Estimated by a model fitted to DFT

crystal & method & remark & work of separation [J/m^2] \\
\hline
tetragonal CoPt(100) on an orthorhombic CoB(210) substrate & ML-predicted r2SCAN+rVV10 & - & 4.19 \\
orthorhombic NiGe(011) on a monoclinic Ca$_{3}$V$_{2}$O$_{8}$(201) substrate & ML-predicted r2SCAN+rVV10 & this method failed a lab check: work of separation & 0.77 \\
fcc Cu(110) on a B2 HoMg(110) substrate & ML-predicted r2SCAN+rVV10 & - & 2.88 \\
monoclinic Cu$_{2}$GeS$_{3}$(010) on a cubic CuCl(110) substrate & ML-predicted r2SCAN+rVV10 & - & 0.84 \\
orthorhombic Cu$_{3}$Sn(001) on a cubic Ca(100) substrate & ML-predicted r2SCAN+rVV10 & - & 1.74 \\
fcc Al(110) on an orthorhombic Ca$_{3}$VN$_{3}$(001) substrate & ML-predicted r2SCAN+rVV10 & this method failed a lab check: work of separation & 1.48 \\
orthorhombic YF$_{3}$(010) on a monoclinic HfS$_{3}$(001) substrate & ML-predicted r2SCAN+rVV10 & - & 0.26 \\
Pnma TiB(101) on Fm-3m PbS(100) & ML-predicted r2SCAN+rVV10 & this method failed a lab check: work of separation & 3.24 \\
Mg(0001) on B-terminated ReB$_{2}$(0001) (rhenium diboride structure) & ML-predicted r2SCAN+rVV10 & this method has passed no lab check, and failed one on pairs that react & 1.97 \\
hexagonal SrPd$_{5}$(10-10) on a matlockite-type PbBrF(001) substrate & ML-predicted r2SCAN+rVV10 & this method failed a lab check: work of separation & 0.8 \\
orthorhombic LaInO$_{3}$(100) on a tetragonal Ga$_{2}$AsP(112) [zincblende (110)] substrate & ML-predicted r2SCAN+rVV10 & - & 1.38 \\
Cmcm ScSi(111) on Pm-3m Sr3SnO(100) & ML-predicted r2SCAN+rVV10 & - & 1.34 \\